Compound & Space group & Case & Method & Remark & Result \\
\hline
rhombohedral Ti2Ba2AsN & #160 & - & ML-r2SCAN+rVV10 & - & modulus of rigidity 19.5 GPa \\
glassy BiInSbP (atomic ratio Bi:In:Sb:P = 35:23:32:10) & - & - & ML-r2SCAN with HSE06's shift & a learned potential made the glass; this method failed a lab check & estimated Tauc optical gap 0.39 eV \\
arsenic in hexagonal close-packed cobalt at 650 K & - & - & ML-r²SCAN & - & grain boundary segregation free energy -0.50 eV \\
triclinic HfKPS5 & #2 & - & ML-r2SCAN+rVV10 & - & hole effective mass 2.59 m_e \\
triclinic Pt4HgMg3Sr12O24 & #2 & - & ML-r²SCAN & without LO-TO splitting & highest-frequency Γ mode without LO–TO splitting 663 cm⁻¹ \\
Sb/AlGaN2(0001) Schottky contact & - & - & ML-r2SCAN with HSE06 band edges & this method failed a lab check & φBn 1.30 eV \\
glassy Zr12.7Si11.3Y8.1B3.2O64.8 & - & - & ML-r2SCAN+rVV10 & a learned potential made the glass & volumetric mass density 4.19 g/cc \\
TiN(001) in contact with scheelite-structured PbWO4(101) & - & - & ML-r2SCAN+rVV10 & this method failed a lab check & interfacial work of separation 0.71 J/m^2 \\
orthorhombic BaSi6N8 & #44 & C incorporated on the N sublattice, in the growth regime where the defect forms most readily & ML-r2SCAN with HSE06 band edges & further charges may be stable & defect formation energy with EF halfway between the VBM and CBM 1.26 eV \\
trigonal Rh2IrAg2Cd3F18 & #147 & - & ML-r²SCAN & - & formation energy from the elements -1.91 eV per atom \\
LaYRuPd & F-43m & (110) surface & ML-r²SCAN & - & ΔE_ads(NH3) at the r²SCAN level -0.88 eV \\
cubic NiFeMnTi (100) & #216 & - & ML-r²SCAN & - & E_surf 2.39 J/m^2 \\